Estimates from a network trained on simulations for possibly hypothetical materials:

Crystal & Symmetry & Method & m*$_{DOS}$ (electrons) [m0] \\
\hline
Nd$_{2}$(C$_{2}$O$_{4}$)$_{3}$·6H$_{2}$O & P$\bar{1}$ & ML-r2SCAN+rVV10 & 7.7 \\